ML-r2SCAN and r2SCAN+rVV10 predicts that In2Y2Sb6Se3S12 in P-62m has a below-gap reflectance of 0.254.
ML-HSE06 gives Sn2CuFeO6 in R3 a below-gap reflectance of 0.144.
ML-HSE06 gives Cu11Br6O26 in P-1 a below-gap reflectance of 0.120.
ML-r²SCAN predicts that W2Sr3O9 in R-3c has a below-gap reflectance of 0.105.